Estimated by a model fitted to DFT

WSi2 (001) deposited on ZnAl2S4 (100) by ML-r²SCAN+rVV10 (remark: this method failed a lab check: work of separation) -> separation work 1.3 J m⁻²
Nb5Te4 (100) deposited on ZrSiSe (001) by ML-r²SCAN+rVV10 -> separation work 0.3 J m⁻²
Pd3B (001) deposited on LaPt2 (110) by ML-r²SCAN+rVV10 -> separation work 2.9 J m⁻²
HoRh (110) deposited on V (110) by ML-r²SCAN+rVV10 -> separation work 3.8 J m⁻²